Estimates, from a fitted model

# ML-estimated modulus of compression [GPa]; ML-estimated total thermal conductivity [W/(m K)]; ML-estimated Debye temperature [K]
KSb3I6O20 = 35.6 1.75 233
Li2Mo2O10S = 33.2 2.19 336
Sr0.97Y0.03F2.038 = 70 5.7 379
ZrRuAs0.05P0.95 = 202 7.7 363
MgS3Ti = 68 1.89 389
F3Fe2Gd3O6 = 135 3.34 400
AgH (silver monohydride) = 55 3.47 233
Co0.1Ag0.9Te4Au = 40.6 0.86 172